However they are worded, all statements below give machine-learned estimates of the named method's results, not calculations or measurements. Some random noise has been added.

The pair binding energy for neutral pair from neutral constituents (positive = bound) for the Nb–Li complex (Nb$_\text{La}$–Li$_\text{Al}$) in rhombohedral LaAlO$_3$, according to ML-HSE06, is about 5.69 eV.
As for a layer of Os(0001) on a substrate of MoN(0001) with Ti at a dose of 7.0e14 cm^-2 sandwiched between them (remark: this method has passed no lab check, and failed one on pairs that react), the film-substrate work of separation (including relaxation, with the impurity remaining on the surface where it is more stable) with ML-r2SCAN+rVV10 comes out at about 4.3 J/m².
Q: What is the ML-HSE06 total neutral-cluster binding energy for a cluster of two S and two Al substituted next to a vacancy in Ge? A: about 5.1 eV.
Estimated interface segregation energy (lowest-energy interface site minus semiconductor bulk site) for interstitial Cl at the junction of amorphous Hf0.7Ga0.3O1.85 and SiGe3(001) (remark: an idealized interface; a learned potential made the glass) (ML-r2SCAN): -3.1 eV.
If ML-r2SCAN+rVV10 is used for the Sn(100)/YF3(010) junction incorporating an amount of H equivalent to 0.92 ML (remark: this method failed a lab check: a work of adhesion's change between two substrates), the resulting relaxed separation work (lower of the values for leaving the impurity on the film or on the substrate) is 0.4 J/m².
Property: E_bind for neutral pair from neutral constituents (positive = bound); system: B_Al-Alᵢ in θ-Al₂O₃ (#12); ML-HSE06 value: 2.1 eV.
In this work, the interfacial work of separation for YB6(111) covered first with O at a dose of 6.9e14 cm^-2 and then with Cu(111) (remark: not checked against measurements) at the ML-r2SCAN level is about 0.3 J/m².
Property: E_bind (neutral pair from neutral constituents, > 0 is attractive); system: a vacancy of W next to B on W's site in 2H-WSe2 (P63/mmc); ML-HSE06 value: 0.30 eV.
In the ML-r2SCAN description of the Ba(110)/MgO(001) interface with S at a dose of 2.8e14 cm^-2 (remark: not checked against measurements), the relaxed work of separation (cost per unit area of detaching the film, with the impurity on the more favourable face) is about 0.05 J/m².
The ML-r2SCAN value of the dopant segregation energy (positive if the dopant prefers the semiconductor interior to every interface site) for one Zn atom in an interstitial position at an interface site in the IrGe/Si(111) stack (remark: an idealized interface) is -2.58 eV.
What does ML-HSE06 give for the binding energy of the complex for neutral defects (energy cost of separating the pair) of the Br<sub>O</sub>–P<sub>O</sub> center in ordered Hf<sub>0.5</sub>Zr<sub>0.5</sub>O<sub>2</sub> (Pc, long-range-ordered alloy)? about 3.4 eV.
Modelling one In atom in place of a host Ge atom at the junction of OsB2 and Ge(001) (remark: an idealized interface) with ML-r2SCAN, one finds that the interfacial segregation energy (energy at the preferred interface site, taking the semiconductor interior as zero) is about -0.8 eV.
